Surrogate-model predictions

{"compound": "zinc-blende ZnS", "system": "V_Zn-mediated Sn_Zn diffusion, charge state -2", "method": "ML-estimated r²SCAN", "migration barrier [eV]": 1.56}